Rough figures, taken from calculations and perturbed at random

With approximate HSE06, we obtain for a carbon–silicon defect pair (C_B–Si_B) in h-BN (P6₃/mmc) a (+1/0) level relative to the valence band maximum of 2.72 eV.

Calculations on a fluorine–zirconium defect pair (F_O–Zr_Y) in cubic Y₂O₃ (Ia3̄) with approximate HSE06 yield a binding energy E_b (F_O⁻¹ + Zr_Y⁻¹ ⇌ (F_O–Zr_Y)⁻², positive if bound) of -0.38 eV.